Estimated by a model fitted to DFT

[surrogate HSE06] o-HfO2 in Pca21, complex of an I_O substitution and a rhenium atom occupying a hafnium site: energy gain upon I_O(-1) + Re_Hf(-2) → I_O–Re_Hf(-3) = 1.8 eV